Estimated by a model fitted to DFT

When P4/mmm CoPt(100) on F-43m TaRuSb(110) is calculated with ML-predicted r2SCAN+rVV10 (remark: this method failed a lab check: work of separation), the work of interfacial separation is 3.81 J/m2.
We ran ML-predicted r2SCAN+rVV10 on tetragonal BaTiO3(100) covered by cubic ScAl3(100) (remark: this method failed a lab check: work of separation) and found that its work of interfacial separation is 2.41 J/m2.
We ran ML-predicted r2SCAN+rVV10 on P63/mmc NbSe2(0001) on P6/mmm CoSn(0001) and found that its work of interfacial separation is 1.58 J/m2.
When CaCu5-type YCo5(0001) covered by trigonal Sb2Te(0001) is calculated with ML-predicted r2SCAN+rVV10, the work of interfacial separation is 2.23 J/m2.
When M-LiTa3O8(110) covered by fcc Co(110) is calculated with ML-predicted r2SCAN+rVV10 (remark: this method failed a lab check: work of separation), the work of interfacial separation is 0.7 J/m2.
When orthorhombic Sr3P4(110) covered by half-Heusler VFeSb(100) is calculated with ML-predicted r2SCAN+rVV10, the work of interfacial separation is 1.81 J/m2.
When 4H SiC(11-20) covered by orthorhombic RuB2(001) is calculated with ML-predicted r2SCAN+rVV10 (remark: this method failed a lab check: work of separation), the work of interfacial separation is 2.99 J/m2.
We ran ML-predicted r2SCAN+rVV10 on P63/mmc Ti(10-11) on Cm InGa3N4(010) [wurtzite (11-20)] (remark: this method failed a lab check: work of separation) and found that its work of interfacial separation is 3.99 J/m2.
When the Mo(110)–MgB-terminated aluminium diboride-type MgB2(10−14) interface is calculated with ML-predicted r2SCAN+rVV10 (remark: this method has passed no lab check, and failed one on pairs that react), the work of separation (WoS) is 3.29 J/m2.
We ran ML-predicted r2SCAN+rVV10 on Pm-3m Sc3InN(100) on P42/mnm RuO2(110) and found that its work of interfacial separation is 5.12 J/m2.
We ran ML-predicted r2SCAN+rVV10 on tetragonal Ca4As2O(001) covered by rhombohedral NiS(10-11) (remark: this method failed a lab check: work of separation) and found that its work of interfacial separation is 1.61 J/m2.
When tetragonal Ba2TiSi2O8(100) covered by hexagonal Co(0001) is calculated with ML-predicted r2SCAN+rVV10 (remark: this method failed a lab check: work of separation), the work of interfacial separation is 0.8 J/m2.
When L12 Ni3Si(110) covered by hexagonal LaZn5(11-21) is calculated with ML-predicted r2SCAN+rVV10, the work of interfacial separation is 3.6 J/m2.
When CuZn(110) on Ti-ended TiB2(0001) (aluminium diboride structure) is calculated with ML-predicted r2SCAN+rVV10 (remark: this method has passed no lab check, and failed one on pairs that react), the work of separation (WoS) is 4.1 J/m2.
We ran ML-predicted r2SCAN+rVV10 on the Fe(110)–scheelite-type SrMoO4(112) interface (remark: this method failed a lab check: a work of adhesion's change between two substrates) and found that its work of separation (WoS) is 1.2 J/m2.
When bcc Cr(100) covered by C15 NdPt2(111) is calculated with ML-predicted r2SCAN+rVV10, the work of interfacial separation is 3.1 J/m2.